A fitted model's guesses (not simulated directly)

crystal & symmetry & case & method & remark & E(+1/0) - E$_{VBM}$ [eV] \\
\hline
ZnCdHg$_2$S$_4$ & I-42m & $\mathrm{La_{Hg}}$ & ML-r2SCAN with HSE06 band edges & further charges may be stable & 1.4 \\